Calculated results with some random noise added

compound & symmetry & system & method & remark & association energy for neutral defects (positive means attraction) [eV] \\
\hline
monoclinic hafnium oxide & - & F–C defect pair (F$_{i}$–C$_{O}$) & approximate HSE & C_O–F_i can rearrange into a lower defect; the host may rearrange around F_i(0); F_i can rearrange into a lower defect & 3.72 \\
4H-SiC & P63mc & As on Si's site next to Cl on C's site & approximate HSE & - & 1.64 \\